Formula; Space group; Case; Functional; Remark; Result
CsSmNiTe3; Cmcm; (011) surface, from the bulk band edges; ML-r2SCAN+rVV10; 4f levels left out; VBM depth below vacuum 4.6 eV
cubic PrMg(110) deposited on tetragonal TlInTe2(100); -; -; ML-r2SCAN+rVV10; this method failed a lab check; ideal work of separation 1.5 J/m^2
PuGe2ClO4; #11; Al_Pu defect; ML-r2SCAN with HSE06 band edges; further charges may be stable; (0/+) defect level above the top of the valence band 1.0 eV
β-Ga2O3–β-Al1.25Ga0.75O3 heterointerface (substrate: β-Al0.75In0.25GaO3(−201)); -; -; an ML model of a dielectric-dependent hybrid+SOC; this method failed a lab check; barrier height for holes going from the first layer to the second layer 0.3 eV
ZnAlOSb; Pmm2; -; ML-DFT (r2SCAN); -; K0 73 GPa
litharge-type PbO(001)/Au(001) interface; -; -; ML-r2SCAN+rVV10 with HSE06 band edges; -; φBn 1.0 eV
cubic Pd3Sn(111) deposited on rhombohedral Al2O3(01-12); -; -; ML-r2SCAN+rVV10; this method failed a lab check; ideal work of separation 1.1 J/m^2
amorphous Si68Sr16Mg16 oxynitride with 27% N; -; -; an ML model of a learned potential; -; density ρ 3.0 g cm⁻³
La2ScTi2SbPd; #122; -; ML-r2SCAN+rVV10; -; plasma energy 1.6 eV
Co3Rh2Zn8; #65; -; ML-DFT (r2SCAN); -; plasma energy 3.7 eV
cubic V3Sn(100) deposited on rhombohedral Ba2NF(10-14); -; -; ML-r2SCAN+rVV10; this method failed a lab check; ideal work of separation 1.9 J/m^2
Ti3NiCu2; P-3m1; (10-12) surface; ML-RPBE; -; energy of adsorption of CH3 (GGA-RPBE) 0.1 eV
GaIrS2F2; #71; -; ML-DFT (r2SCAN); without LO-TO splitting; highest optical phonon frequency at Γ 533 1/cm
fcc Ge; -; dilute Ba dopant; ML-DFT (r2SCAN); -; E_sol relative to the pure solute element 1.9 eV
germanium-silicon-selenium glass (49 at.% Ge, 15 at.% Si and 36 at.% Se); -; -; ML-r2SCAN with HSE06's shift; "a learned potential made the glass; this method failed a lab check"; predicted Tauc bandgap Eg 0.8 eV
SrZnO2; #33; (100) surface plane; ML-DFT (r2SCAN); -; VBM depth below vacuum 4.0 eV
Ba2GeSbSe5; #36; -; ML-DFT (r2SCAN); -; ρ(300 K) 97 μΩ·cm
Pd5B2/H-terminated diamond(111) contact; -; -; ML-r2SCAN with HSE06 band edges; this method failed a lab check; φBn 4.7 eV
Ga3AlP4; #215; P_Ga defect, in the growth that favours it most; ML-r2SCAN with HSE06 band edges; further charges may be stable; formation energy (EF = Eg/2) 1.9 eV
MgZnTe2; #26; Zn_Te defect; ML-hybrid DFT (HSE06); further charges may be stable; (-/0) defect level above the top of the valence band 1.9 eV
MgGeN2; I-42d; V on Mg's site; an ML model of the study of a defect (r2SCAN, against HSE06's band edges); further charges may be stable; mid-gap defect formation energy in the most favourable chemical-potential limit 1.5 eV
BaZrO3; #62; (001) surface plane, from the bulk band edges; ML-DFT (r2SCAN); -; VBM depth below vacuum 6.1 eV
AlO(NO3); Pca21; -; ML-r2SCAN+rVV10; -; predicted band-gap energy 3.9 eV
Sr2Mg2Ag6SnBi2Au; Amm2; -; ML-r2SCAN+rVV10; -; K0 62 GPa